trigonal YZr<sub>10</sub>AsSe<sub>4</sub>O<sub>4</sub> [P31m, No. 157] was studied in ML-r²SCAN, where its sunlight absorbed by an opaque piece equals 48.2 %.

Within ML-r²SCAN, monoclinic Sc<sub>3</sub>Y<sub>2</sub>Ni<sub>4</sub> [C2/m, No. 12] is found to have a sunlight absorbed by an opaque piece of 43.1 %.

Within ML-r²SCAN, tetragonal Ca<sub>2</sub>Ni<sub>7</sub>GaP<sub>3</sub> [I-4m2, No. 119] is found to have a sunlight absorbed by an opaque piece of 42.1 %.

Within ML-r²SCAN, orthorhombic MnCu<sub>6</sub>Zn<sub>6</sub> [Immm, No. 71] is found to have a sunlight absorbed by an opaque piece of 24.7 %.